These calculated values have been blurred a little, so none is exact

When an extra, interstitial C atom next to interstitial N in 4H-SiC is calculated with approximate HSE06 (remark: N_i can rearrange into a lower defect), the energy gain upon C_i(+1) + N_i(0) → C_i–N_i(+1) is 4.41 eV.